Machine-learning estimates, not calculations

| Compound | Method | Remark | Result |
|---|---|---|---|
| Ti (0001) in contact with polar orthorhombic hafnia-structured HfO2 (210) | surrogate r2SCAN+rVV10 | this method failed a lab check: a work of adhesion's change between two substrates | interfacial cleavage energy 2.5 J/m^2 |
| body-centered tetragonal In (001)/orthorhombic TiSi (001) interface | surrogate r2SCAN+rVV10 | - | work of separation (WoS) 1.7 J/m^2 |
| tetragonal YSi2 (101)/hexagonal Co (10-11) interface | surrogate r2SCAN+rVV10 | - | work of separation (WoS) 3.7 J/m^2 |
| hexagonal ScB2 (0001)/tetragonal CaHCl (001) interface | surrogate r2SCAN+rVV10 | this method failed a lab check: work of separation | work of separation (WoS) 0.6 J/m^2 |
| monoclinic Ta6S (001)/orthorhombic Pd3S (001) interface | surrogate r2SCAN+rVV10 | - | work of separation (WoS) 4.7 J/m^2 |
| orthorhombic P (010)/zircon-type HfSiO4 (101) interface | surrogate r2SCAN+rVV10 | - | work of separation (WoS) 0.6 J/m^2 |
| hexagonal NbN (10-10)/zinc-blende ZnTe (110) interface | surrogate r2SCAN+rVV10 | this method failed a lab check: work of separation | work of separation (WoS) 0.5 J/m^2 |
| hexagonal Zr (0001)/orthorhombic Pd3B (010) interface | surrogate r2SCAN+rVV10 | - | work of separation (WoS) 4.2 J/m^2 |
| Pd (111) in contact with Al-terminated Ti2AlN (0001) | surrogate r2SCAN+rVV10 | this method has passed no lab check, and failed one on pairs that react | interfacial cleavage energy 4.6 J/m^2 |
| hexagonal Ti3Se4 (10-10)/orthorhombic Nb3B4 (101) interface | surrogate r2SCAN+rVV10 | - | work of separation (WoS) 2.5 J/m^2 |
| orthorhombic Cu2SnTe3 (101)/hexagonal Na3P (0001) interface | surrogate r2SCAN+rVV10 | this method failed a lab check: work of separation | work of separation (WoS) 0.7 J/m^2 |
| P4/nmm InBi(001) on P42/n Zr3Si(100) | surrogate r2SCAN+rVV10 | - | work of separation (WoS) 2.2 J/m^2 |
| cubic CoSi (110)/cubic HfPdSn (100) interface | surrogate r2SCAN+rVV10 | this method failed a lab check: work of separation | work of separation (WoS) 2.6 J/m^2 |
| cubic PbSe (100)/orthorhombic ThS2 (001) interface | surrogate r2SCAN+rVV10 | - | work of separation (WoS) 0.7 J/m^2 |
| cubic LuRh2 (110)/cubic RuAl (111) interface | surrogate r2SCAN+rVV10 | - | work of separation (WoS) 4.6 J/m^2 |
| cubic Ca (100)/cubic Ba3SnO (100) interface | surrogate r2SCAN+rVV10 | - | work of separation (WoS) 1.3 J/m^2 |
| P6/mmm YCu5(11-21) on I4/mmm TiH2(101) | surrogate r2SCAN+rVV10 | - | work of separation (WoS) 2.2 J/m^2 |
| cubic CoSi (111)/cubic SnTe (100) interface | surrogate r2SCAN+rVV10 | this method failed a lab check: work of separation | work of separation (WoS) 1.9 J/m^2 |
| Cmcm ScSi(010) on P21/m Ir4Si5(100) | surrogate r2SCAN+rVV10 | - | work of separation (WoS) 2.5 J/m^2 |
| monoclinic Ga2O3 (100)/fluorite ThO2 (110) interface | surrogate r2SCAN+rVV10 | - | work of separation (WoS) 1.2 J/m^2 |
| P42/mnm MoO2(100) on P63/mcm Sc5Si3(10-10) | surrogate r2SCAN+rVV10 | - | work of separation (WoS) 3.3 J/m^2 |
| hexagonal NiAs (10-11)/orthorhombic Sb2S3 (100) interface | surrogate r2SCAN+rVV10 | this method failed a lab check: work of separation | work of separation (WoS) 0.7 J/m^2 |
| cubic PbSe (100)/tetragonal PtS (001) interface | surrogate r2SCAN+rVV10 | - | work of separation (WoS) 0.3 J/m^2 |
| monoclinic Zn2V2O7 (110)/trigonal Sm2O2S (0001) interface | surrogate r2SCAN+rVV10 | - | work of separation (WoS) 1.2 J/m^2 |
| cubic RhSi (110)/cubic BP (100) interface | surrogate r2SCAN+rVV10 | this method failed a lab check: work of separation | work of separation (WoS) 2.7 J/m^2 |
| I4/m Nb5Te4(110) on R3c BiAlO3(11-20) | surrogate r2SCAN+rVV10 | this method failed a lab check: work of separation | work of separation (WoS) 1 J/m^2 |
| tetragonal W2B (001)/cubic RbF (100) interface | surrogate r2SCAN+rVV10 | this method failed a lab check: work of separation | work of separation (WoS) 0.5 J/m^2 |
| cubic ScS (100)/tetragonal WSi2 (001) interface | surrogate r2SCAN+rVV10 | - | work of separation (WoS) 2 J/m^2 |
| cubic VN (100)/TiSi2 (001) [Fddd] interface | surrogate r2SCAN+rVV10 | - | work of separation (WoS) 2.1 J/m^2 |
| cubic SrN2O6 (100)/cubic CsPbCl3 (100) interface | surrogate r2SCAN+rVV10 | - | work of separation (WoS) 0.4 J/m^2 |
| orthorhombic ZrSi (001)/anti-Ruddlesden-Popper Ca4P2O (101) interface | surrogate r2SCAN+rVV10 | this method failed a lab check: work of separation | work of separation (WoS) 1.2 J/m^2 |
| Cmcm SrSn(010) on P63mc ZnO(10-10) | surrogate r2SCAN+rVV10 | this method failed a lab check: work of separation | work of separation (WoS) 1.7 J/m^2 |